In-Ag-Pd-Au compound In3AgPd10Au10 (C2/m, #12) by ML-DFT-r2SCAN → Drude plasma frequency 5.39 eV
barium lanthanum cobalt oxide BaLaCoO4 (Cm, #8) by ML-r2SCAN+U → predicted Eg 0.55 eV